Machine-learning estimates for materials that may not exist

With ML-r²SCAN+rVV10, we obtain for RhSe in bilayer form (remark: this method failed a lab check) a W_sep of 0.54 J/m².
Calculations on Cs6PaMn2Se10 (space group P4/nmm, No. 129) with ML-HSE06 hybrid DFT yield a predicted band gap of 0.0 eV.
Calculations on HfRh/ZnO(000-1) with ML-r2SCAN meta-GGA yield an energy per unit interface area of -3.4 J/m².
With ML-r²SCAN+rVV10, we obtain for C11H16BNO4 (space group P21) a m_h of 9 mₑ.
With ML-r2SCAN meta-GGA, we obtain for the (110) surface of ScTl3 (space group Pm-3m, No. 221) an E_vac − E_F of 3.9 eV.
With ML-HSE06 hybrid DFT, we obtain for ScInAs4N6O4 (space group Ibca) a predicted band gap of 3.1 eV.
Calculations on WCo3Ni4 (space group I4/mmm, No. 139) with ML-r²SCAN, quasi-harmonic to first order yield a mean linear thermal expansion coefficient at 300 K from r2SCAN of 10 ppm/°C.
Calculations on CaC2O5 (space group Pc) with ML-HSE06 hybrid DFT yield a static k value of 5.8.